compound  symmetry  case  theory  remark  result
a-Si-Sc-Y-O-N (cation ratio Si:Sc:Y = 45:31:24, N/(N+O) = 0.05)  -  -  ML-r2SCAN meta-GGA  a learned potential made the glass  formation energy -3.26 eV/atom
Co(0001) on Mg-terminated aluminium diboride-structured MgB2(0001)  -  -  ML-r2SCAN+rVV10  this method failed a lab check  work of separation 3.25 J/m²
Pm-3m TmTl(100) on P63mc CdS(10-10)  -  -  ML-r2SCAN+rVV10 with HSE06 band edges  this method failed a lab check; 4f levels left out  electron barrier -0.05 eV
OsCr3O  Fmm2, #42  -  ML-r2SCAN meta-GGA  -  bulk modulus 161 GPa
a-La–B–C–H (27 at.% La, 14 at.% B, 53 at.% C and 6 at.% H, 2.002 g/cc)  -  -  ML-r2SCAN+rVV10  a learned potential made the glass  Young's modulus 88 GPa
LaPt2As2  I4/mmm  -  ML-r2SCAN meta-GGA  -  phonon-limited resistivity at 300 K 61 μΩ cm
Rb3GdSc2O6  C2/m  (001) surface  ML-r2SCAN meta-GGA  -  surface energy 0.59 J/m²
In0.5Al0.125Ga0.375As/In0.5Ga0.5As0.875P0.125 heterojunction, pseudomorphic on In0.4375Ga0.5625P(001)  -  -  ML-HSE06 + spin-orbit coupling  this method failed a lab check  electron barrier from the first layer into the second -0.04 eV
β-Al0.75In0.25GaO3/β-Al0.75In0.5Ga0.75O3 heterojunction, pseudomorphic on β-Al1.25In0.5Ga0.25O3(−201)  -  -  an ML model of a dielectric-dependent hybrid + spin-orbit coupling  this method failed a lab check  electron barrier from the first layer into the second -0.25 eV
Ti2Sr3O7  P4/mmm, #123  (001) face, from the bulk band edges  ML-r2SCAN meta-GGA  -  ionization energy 3.96 eV
Sb5Te4  P-3m1, #164  -  ML-r2SCAN+rVV10  without LO-TO splitting  highest zone-center phonon 170 cm⁻¹
a-Bi0.38Sn0.34In0.28Ox  -  -  ML-r2SCAN+rVV10  a learned potential made the glass  Young's modulus 79 GPa
a-YTiOx (Y:Ti = 92:8)  -  -  ML-r2SCAN+rVV10  a learned potential made the glass  formation energy -3.77 eV/atom
Al8CdZn7O8N8  P1, #1  -  ML-HSE06 hybrid DFT  -  predicted band gap 3.25 eV
BiAuBa2O4  P4/mmm, #123  at a temperature of 300 K  ML-r2SCAN meta-GGA  -  isotopically pure lattice thermal conductivity 2.22 W/(m K)
Mo2Se3S  Cmc2_1, #36  hydrogen interstitial defect (H_i)  an ML model of the study of a defect (r2SCAN+rVV10, against HSE06's band edges)  further charges may be stable  defect's formation energy in mid-gap, under the growth that favours it 1.62 eV